Estimates for ideal, clean interfaces

ML-predicted r²SCAN+rVV10 gives hexagonal Sr(10-11) with an AlB2-type ThNi2(10-10) overlayer a W_sep of 2.47 J m⁻².
ML-predicted r²SCAN+rVV10 gives rhombohedral RbHoO2(0001) with a cubic PbS(100) overlayer a W_sep of 0.26 J m⁻².
ML-predicted r²SCAN+rVV10 gives orthorhombic TiSi(210) with a fcc Ni(100) overlayer a W_sep of 4.57 J m⁻².
ML-predicted r²SCAN+rVV10 predicts that orthorhombic SrCO3(101) with a tetragonal NiSi3P4(100) overlayer has a W_sep of 0.6 J m⁻².